Estimated by a model fitted to DFT

ML-estimated r2SCAN+rVV10 gives Pm-3m NiAl(110) on R-3m Sr2NI(0001) (remark: this method failed a lab check: work of separation) an interfacial work of separation of 0.22 J m-2.

ML-estimated r2SCAN+rVV10 gives the TbMg (110)/MgB2 (10-11) interface an interfacial work of separation of 2.24 J m-2.

ML-estimated r2SCAN+rVV10 predicts that the TiSi2 (010) [Cmcm]/Cu2CdSiTe4 (110) interface (remark: this method failed a lab check: work of separation) has an interfacial work of separation of 1.52 J m-2.

ML-estimated r2SCAN+rVV10 gives the In (101)/V5Si3 (110) interface an interfacial work of separation of 2.52 J m-2.

ML-estimated r2SCAN+rVV10 predicts that Ga (010)/rock salt-type HfC (110) (remark: this method has passed no lab check, and failed one on pairs that react) has an interfacial work of separation of 3.1 J m-2.

ML-estimated r2SCAN+rVV10 gives Pd (001)/molybdenum disilicide-type WSi2 (101) (remark: this method has passed no lab check, and failed one on pairs that react) an interfacial work of separation of 4.3 J m-2.

ML-estimated r2SCAN+rVV10 predicts that the HoMg (110)/Sr3BiN (110) interface (remark: this method failed a lab check: work of separation) has an interfacial work of separation of 1.03 J m-2.

ML-estimated r2SCAN+rVV10 predicts that the ZrTe (10-10)/Sn (101) interface has an interfacial work of separation of 0.53 J m-2.

ML-estimated r2SCAN+rVV10 predicts that the Th (100)/Zr2Ni (110) interface has an interfacial work of separation of 2.7 J m-2.

ML-estimated r2SCAN+rVV10 gives the Mo3Ge (110)/Pd16S7 (110) interface an interfacial work of separation of 3.98 J m-2.

ML-estimated r2SCAN+rVV10 gives La (001)/niobium monoxide-type NbO (110) (remark: this method has passed no lab check, and failed one on pairs that react) an interfacial work of separation of 3.03 J m-2.

ML-estimated r2SCAN+rVV10 gives the Cu2O (110)/Sr2NBr (10-14) interface an interfacial work of separation of 1.61 J m-2.

ML-estimated r2SCAN+rVV10 gives the AuSn (10-10)/ZrC (100) interface an interfacial work of separation of 1.68 J m-2.

ML-estimated r2SCAN+rVV10 predicts that the PtSn2 (111)/Tm (0001) interface has an interfacial work of separation of 2.75 J m-2.

ML-estimated r2SCAN+rVV10 predicts that P6/mmm YCu5(11-21) on I41/amd Sn(110) has an interfacial work of separation of 2.42 J m-2.

ML-estimated r2SCAN+rVV10 gives the NbRh3 (111)/AgI (110) interface (remark: this method failed a lab check: work of separation) an interfacial work of separation of 1.31 J m-2.

ML-estimated r2SCAN+rVV10 gives the NaHoS2 (10-14)/RbO (001) interface an interfacial work of separation of 0.26 J m-2.

ML-estimated r2SCAN+rVV10 predicts that the TiO (20-1)/Cu2CdSiTe4 (001) interface (remark: this method failed a lab check: work of separation) has an interfacial work of separation of 1.52 J m-2.

ML-estimated r2SCAN+rVV10 predicts that Zn (0001)/X1 oxyorthosilicate-type La2SiO5 (100) (remark: this method failed a lab check: a work of adhesion's change between two substrates) has an interfacial work of separation of 0.77 J m-2.

ML-estimated r2SCAN+rVV10 gives the Ca3SiO (100)/CaO2H2 (0001) interface an interfacial work of separation of 0.82 J m-2.

ML-estimated r2SCAN+rVV10 gives I4/mmm Ba2HfS4(001) on F-43m BP(110) an interfacial work of separation of 0.51 J m-2.

ML-estimated r2SCAN+rVV10 predicts that the Y5Ge3 (10-10)/Cd (0001) interface has an interfacial work of separation of 1.9 J m-2.

ML-estimated r2SCAN+rVV10 predicts that the YMg (100)/YGe3 (010) interface has an interfacial work of separation of 2.94 J m-2.

ML-estimated r2SCAN+rVV10 predicts that the TiW (110) [bcc (110)]/ZrNi3 (0001) interface has an interfacial work of separation of 4.56 J m-2.